Predictions of a model fitted to DFT for known or invented materials (not simulated directly):

Task: estimate the ML-r2SCAN+rVV10 result for Mg2Ge2Sb3P (C2).
Answer: isochoric specific heat at 298 K 0.31 J/(g K)

Task: estimate the ML-r2SCAN+U result for K2CuU3O11 (R-3c) (at 300 K).
Answer: isochoric heat capacity 2.3 MJ/(m³ K)

Q: What does ML-r2SCAN meta-GGA give for Y3Rh2O2N3 (I4/mmm)?
A: The reflectance (450 nm) is 29 %.

Task: estimate the ML-r2SCAN meta-GGA result for Sc7P4 (C2/m).
Answer: resistivity times mean free path 32 ×10⁻¹⁶ Ω m²